Properties predicted by machine learning for known or invented materials (not simulated directly).

Calculations on a vacant tin site (VSn) in magnesium tin oxide (MgSn4O9) (space group C2, #5) (in the growth that favours it most) with ML-r2SCAN with HSE06 band edges (remark: further charges may be stable) yield a defect formation energy with EF halfway between the VBM and CBM of 7.32 eV.

Calculations on a fluorine atom occupying a selenium lattice site (FSe) in bismuth selenide (BiSe2) (space group C2/m, #12) (in the growth that favours it most) with ML-r2SCAN+rVV10 with HSE06 band edges (remark: further charges may be stable) yield a defect formation energy with EF halfway between the VBM and CBM of 0.74 eV.

With ML-r2SCAN with HSE06 band edges, we obtain for a molybdenum atom occupying a gallium lattice site (MoGa) in barium gallium oxide (Ba4Ga2O7) (space group P2_1/c, #14) (in the growth that favours it most) (remark: further charges may be stable) a defect formation energy with EF halfway between the VBM and CBM of -0.23 eV.

With ML-r2SCAN with HSE06 band edges, we obtain for the phosphorus self-interstitial (P_i) in ordered In0.5Ga0.5P (space group P-4m2, #115) (in the growth that favours it most) (remark: further charges may be stable) a defect formation energy with EF halfway between the VBM and CBM of 2.78 eV.

Calculations on a zinc atom occupying a scandium lattice site (ZnSc) in Sc2TeSe2 (space group Immm, #71) (in the growth that favours it most) with ML-r2SCAN+rVV10 with HSE06 band edges (remark: further charges may be stable) yield a defect formation energy with EF halfway between the VBM and CBM of 0.88 eV.

With ML-r2SCAN with HSE06 band edges, we obtain for the yttrium self-interstitial (Y_i) in sodium yttrium selenide (NaYSe2) (space group C2/c, #15) (in the growth that favours it most) (remark: further charges may be stable) a defect formation energy with EF halfway between the VBM and CBM of 0.88 eV.

With ML-r2SCAN with HSE06 band edges, we obtain for a carbon atom occupying an oxygen lattice site (CO) in magnesium beryllium oxide (Mg2BeO3) (space group P1, #1) (in the growth that favours it most) (remark: further charges may be stable) a defect formation energy with EF halfway between the VBM and CBM of 4.28 eV.

With ML-r2SCAN with HSE06 band edges, we obtain for the arsenic self-interstitial (As_i) in K2Th(AsO4)2 (space group P2_1/c, #14) (in the growth that favours it most) (remark: further charges may be stable) a defect formation energy with EF halfway between the VBM and CBM of 3.28 eV.

With ML-r2SCAN with HSE06 band edges, we obtain for the selenium self-interstitial (Se_i) in Sc3SbSe3 (space group Pnma, #62) (in the growth that favours it most) (remark: further charges may be stable) a defect formation energy with EF halfway between the VBM and CBM of 2.36 eV.

With ML-r2SCAN with HSE06 band edges, we obtain for a vacant oxygen site (VO) in AlSiO3 (space group P-31m, #162) (in the growth that favours it most) (remark: further charges may be stable) a defect formation energy with EF halfway between the VBM and CBM of 2.27 eV.

Calculations on a lithium atom occupying a zinc lattice site (LiZn) in ordered Mg0.5Zn0.5Se (space group P3m1, #156) (in the growth that favours it most) with ML-r2SCAN+rVV10 with HSE06 band edges (remark: further charges may be stable) yield a defect formation energy with EF halfway between the VBM and CBM of 0.08 eV.

Calculations on a phosphorus atom occupying a carbon lattice site (PC) in cesium platinum carbide (Cs2PtC2) (space group P-3m1, #164) (in the growth that favours it most) with ML-r2SCAN with HSE06 band edges (remark: further charges may be stable) yield a defect formation energy with EF halfway between the VBM and CBM of 1.58 eV.